Estimates for ideal, clean interfaces

formula, method, W_sep [J/m²]
Pd7Se2(001) [P2_1/c] on top of Rh(100) [Fm-3m], ML-r²SCAN+rVV10, 3.36
Pm-3m MgAu(111) on Pm-3m ZrRu(100), ML-r²SCAN+rVV10, 2.96